crystal & space group & method & lattice contribution to the thermal conductivity at 300 K (directional average, single isotope per element, r2SCAN + BTE) [W/mK] \\
\hline
rhombohedral Sc$_2$TlI$_3$Br$_6$ & R3m, rhombohedral & ML-r2SCAN+rVV10 & 0.45 \\